Values estimated by a neural network for possibly hypothetical materials (not simulated directly).

ML-r²SCAN+rVV10 with HSE06 band edges run on Os(0001)–monolayer PtSe₂ interface (remark: this method failed a lab check) finished: barrier height Φ_Bn = 1.14 eV
ML-r²SCAN+rVV10 with HSE06 band edges run on Nb₂CS₂–monolayer PtSe₂ interface (remark: this method failed a lab check) finished: barrier height Φ_Bn = 1.39 eV
ML-r²SCAN+rVV10 with HSE06 band edges run on monolayer InSe on Zn(0001) (remark: this method failed a lab check) finished: barrier height Φ_Bn = 0.21 eV
ML-r²SCAN+rVV10 with HSE06 band edges run on AuAl₂(111)–monolayer WSSe (S side down) interface (remark: this method failed a lab check) finished: barrier height Φ_Bn = 0.45 eV